| Formula | Space group | Functional | Estimated bandgap energy [eV] |
|---|---|---|---|
| ScPd6Cu | Fm-3m | ML-r²SCAN | 0.00 |